Neither calculated nor measured, every value below is a machine-learned model's estimate of what the named method would find. Some random noise has been added.

Next is the nearest-neighbour configuration of Mo at an interstitial site and Se on the N sublattice in GaN (P63mc), where ML-predicted HSE06 puts the binding energy (drop in energy from two distant neutral defects to one neutral pair) at about 0.3 eV.
Checked the ML-predicted HSE06 binding energy for a defect pair in rhombohedral LaAlO3 with substitutional Sb on the O site next to the Fe_La substitutional defect (remark: all defects neutral) and got 5.66 eV.
Question: For the Bi_S substitutional defect as a nearest neighbour of an interstitial Zr atom in bulk 2H-WS2, what is the defect binding energy (pair and separate parts all uncharged, positive means bound) in ML-predicted HSE06? Answer: about 1.14 eV.
For the pair binding energy of a pair of adjacent defects in zircon, ZrSiO4 comprising Fe occupying one Zr site and a single Mo atom replacing Zr (remark: all defects neutral), ML-predicted HSE06 yields 2.03 eV.
Note on the Re-on-Zn substitution and the C-on-Se substitution on neighbouring sites in zinc-blende ZnSe: pair dissociation energy (energy needed to split the neutral pair into isolated neutral defects) with ML-predicted HSE06 is 4.1 eV.
The predicted pair stabilization energy (energy saved by combining two neutral defects into a neutral complex) for the 1NN complex of Si substituting for Ga with a vacant Ga site in GaSb (F-43m), using ML-predicted HSE06, is 1.0 eV.
Note that the ML-predicted HSE06 binding energy (separated minus paired, all defects neutral) for interstitial Na and an extra Al atom between lattice sites side by side in In2O3 (Ia-3) is -0.5 eV.
Result for the centre in monolayer WS2 resulting from the capture of the B adatom by the V_W defect, ML-predicted HSE06 level, association energy (energy released on pairing, with all species neutral): 4.65 eV.
Method: ML-predicted HSE06; property: defect-defect binding energy; structure: a complex of a single Zr interstitial and an interstitial Mo atom at nearest-neighbour separation in WS2 (P63/mmc) (remark: all defects neutral); value: 1.1 eV.
With exchange and correlation described by ML-predicted HSE06, the pairing energy (isolated neutral defects minus neutral pair, positive if bound) for SnO containing Si on the Sn sublattice and Pt at a site normally held by Sn as nearest neighbours is about 1.7 eV.
